Estimates for ideal, clean interfaces

surrogate r2SCAN+rVV10 predicts that a hexagonal Zn(0001)/tetragonal Nb4O5(201) stack has a work of separation per unit area of 1.32 J m⁻².
surrogate r2SCAN+rVV10 gives an orthorhombic ZrPtGe(101)/orthorhombic Pd3Te2(021) stack a work of separation per unit area of 2.8 J m⁻².
surrogate r2SCAN+rVV10 predicts that a cubic TbTe(100)/hexagonal AuSn(10-10) stack has a work of separation per unit area of 1.08 J m⁻².
surrogate r2SCAN+rVV10 gives a hexagonal WC(10-10)/cubic K2PdCl6(111) stack (remark: this method failed a lab check: work of separation) a work of separation per unit area of 0.36 J m⁻².